These calculated values have been blurred a little, so none is exact

crystal; space group; system; method; remark; result
ordered zinc-blende As₂GaIn; P-4m2, No. 115; interstitial Na (Naᵢ) diffusion, q = +1; approximate r2SCAN meta-GGA; -; energy barrier for migration within the (0 0 1) plane 0.71 eV
θ-aluminum(III) oxide; C2/m, No. 12; interstitial vanadium diffusion, q = +2, unpaired electrons: 3; approximate HSE06 hybrid DFT; "r2SCAN's barrier changed by +0.36 eV from the smaller supercell to the larger, so it may not be converged in the cell's size; By the program's test, r2SCAN's top is a crossing of two electronic states, and not a smooth saddle"; migration barrier along [0 1 0] 0.62 eV
zircon-type ZrSiO₄; I4₁/amd, No. 141; vacancy-mediated Cl diffusion on the O sublattice, q = +3; approximate r2SCAN meta-GGA; -; E_mig for 3D diffusion 3.07 eV
orthorhombic yttrium(III) fluoride; Pnma, No. 62; interstitial S (Sᵢ) diffusion, q = +2; approximate HSE06 hybrid DFT; -; migration barrier along [0 1 0] 1.07 eV
rhombohedral lanthanum aluminium oxide; R-3c, No. 167; interstitial Ti (Tiᵢ) diffusion, q = +4; approximate HSE06 hybrid DFT; In r2SCAN a form with the displaced host atom further from the guest, or the host further rearranged, lies up to 0.3 eV below the lowest compact form; E_mig for 3D diffusion 2.14 eV
orthorhombic disilicon dinitride oxide; Cmc2₁, No. 36; interstitial Sn (Snᵢ) diffusion, q = +2; approximate r2SCAN meta-GGA; -; migration barrier along [0 0 1] 0.78 eV
bulk 2H-moly disulfide; P6₃/mmc, No. 194; interstitial Br (Brᵢ) diffusion, q = -1; approximate HSE06 hybrid DFT; r2SCAN's barrier changed by -0.31 eV from the smaller supercell to the larger, so it may not be converged in the cell's size; energy barrier for migration within the (0 0 1) plane 1.33 eV
Ge (germanium); -; vacancy-mediated As diffusion on the Ge sublattice, q = -2, unpaired electrons: 1; approximate HSE06 hybrid DFT; "At the lowest form or the saddle a carrier is only weakly bound, and spreads over much of the supercell; The program warned of excitonic_instability at the lowest form or on the highest hop, so an electronic state may not be the lowest"; E_mig for 3D diffusion 0.49 eV
diamond-cubic carbon; Fd-3m, No. 227; interstitial Ge (Geᵢ) diffusion, q = +2; approximate r2SCAN meta-GGA; -; E_mig for 3D diffusion 4.83 eV
3C-carborundum; F-43m, No. 216; interstitial N (Nᵢ) diffusion, q = +1, unpaired electrons: 2; approximate r2SCAN meta-GGA; "If the spin changes on the way, to 0 unpaired electrons, the barrier in r2SCAN could be as low as 1.42 eV; If the spin changes on the way, to 0 unpaired electrons, the barrier in HSE06 could be as low as 1.19 eV"; E_mig for 3D diffusion 2.46 eV
ordered ferroelectric hafnium zirconate; Pc, No. 7; interstitial H (Hᵢ) diffusion, q = +1; approximate HSE06 hybrid DFT; -; energy barrier for migration within the (0 1 0) plane 0.92 eV